According to ML-r²SCAN, a single aluminum impurity atom in V (space group Fm-3m, cubic) has a heat of solution from its element of -0.8 eV.